Predictions of a model fitted to DFT for materials that may not exist (not calculations).

Within ML-DFT-r2SCAN, a neutral Au-site vacancy (v_Au) in Au2VAl [Fm-3m, cubic] (Au-rich growth conditions) is found to have an energy of formation of 0.64 eV. Sb64Te27Ga9 glass was studied in ML-r2SCAN+rVV10 (remark: a learned potential made the glass), where its mass per unit volume equals 6.00 g cm⁻³. Within ML-r2SCAN+rVV10 with HSE06 band edges, Ag(110)/ML α-In2Se3 (octahedral In down) (remark: this method failed a lab check) is found to have a barrier height ΦBn of -0.57 eV. Within ML-DFT-HSE06, the NiCo2F8 (110) surface [P1, triclinic] (from the bulk band edges) is found to have an ionization potential of 10.61 eV. Within ML-r2SCAN+rVV10, Ni(100) (Fm-3m)/Ba3SnO(100) (Pm-3m) (remark: this method failed a lab check) is found to have a work of separation per unit area of 2.16 J m⁻². Gd2MgIrO6 [P2_1/c, monoclinic] was studied in ML-DFT-r2SCAN, where its lattice contribution to the thermal conductivity at room temperature (directional average, single isotope per element, r2SCAN + BTE) equals 5.5 W/m-K. La16Ag8PdRh7 [Pmmm, orthorhombic] was studied in ML-DFT-r2SCAN, where its heat of formation equals -0.51 eV atom⁻¹. Within ML-DFT-r2SCAN, the interchange of one Ge atom and one Rh atom in BaRhGe3 [I4mm, tetragonal] (charge: 0) is found to have a formation energy of a close antisite pair of 1.13 eV.